## amorphous Ti63Nb20La17 oxide
ML-r2SCAN with HSE06's shift results
remark: a learned potential made the glass; this method failed a lab check
estimated Tauc gap: 4.16 eV

## amorphous Si77B21Ba2 oxide
ML-r2SCAN with HSE06's shift results
remark: a learned potential made the glass; this method failed a lab check
estimated Tauc gap: 7.86 eV

## Sb0.37Te0.28Al0.24S0.11 glass
ML-r2SCAN with HSE06's shift results
remark: a learned potential made the glass; this method failed a lab check
estimated Tauc gap: 0.79 eV

## S0.38Ge0.34Se0.28 glass
ML-r2SCAN with HSE06's shift results
remark: a learned potential made the glass; this method failed a lab check
estimated Tauc gap: 1.84 eV

## silicon boron oxynitride glass (Si0.66B0.34O0.531N0.866)
ML-r2SCAN with HSE06's shift results
remark: a learned potential made the glass; this method failed a lab check
estimated Tauc gap: 4.78 eV

## In0.4Si0.24Zn0.2W0.16O1.76 glass
ML-r2SCAN with HSE06's shift results
remark: a learned potential made the glass; this method failed a lab check
estimated Tauc gap: 3.82 eV

## Si0.59K0.29Na0.12O1.39 glass
ML-r2SCAN with HSE06's shift results
remark: a learned potential made the glass; this method failed a lab check
estimated Tauc gap: 5.66 eV

## tungsten aluminum silicon oxynitride glass (W0.43Al0.38Si0.19O1.12N0.747)
ML-r2SCAN with HSE06's shift results
remark: a learned potential made the glass; this method failed a lab check
estimated Tauc gap: 3.48 eV

## Hf0.76Al0.18Mg0.06Ox glass
ML-r2SCAN with HSE06's shift results
remark: a learned potential made the glass; this method failed a lab check
estimated Tauc gap: 5.57 eV

## silicon zinc oxynitride glass (Si0.81Zn0.19O1.207N0.402)
ML-r2SCAN with HSE06's shift results
remark: a learned potential made the glass; this method failed a lab check
estimated Tauc gap: 4.71 eV

## Al0.88Ta0.12Ox glass
ML-r2SCAN with HSE06's shift results
remark: a learned potential made the glass; this method failed a lab check
estimated Tauc gap: 5.24 eV

## SiTiOx glass (Si:Ti = 83:17)
ML-r2SCAN with HSE06's shift results
remark: a learned potential made the glass; this method failed a lab check
estimated Tauc gap: 5.06 eV